Within ML-DFT-r2SCAN, the (010) surface of Ba3Na6Cu2Ag4Au [Pm] is found to have a work function of 2.51 eV.
Within ML-r2SCAN+rVV10, a Hf3TlSi12W2C(110) slab [#12] is found to have a work function of 4.32 eV.
The (100) surface of V3Ge [I4/mmm] was studied in ML-r2SCAN+rVV10, where its work function equals 4.39 eV.
a EuReGeB4Os5(112) slab [#129] was studied in ML-DFT-r2SCAN, where its work function equals 4.53 eV.